# Estimates from a network trained on simulations for real and hypothetical materials (not calculations)

Cs3Mn4P12O36 (space group Cm) by ML-r²SCAN+U, with HSE06's ε∞ -> static dielectric constant 6.42
Na2In2IBr7 (space group P4) by ML-r²SCAN+rVV10 -> estimated VBM–CBM gap 2.55 eV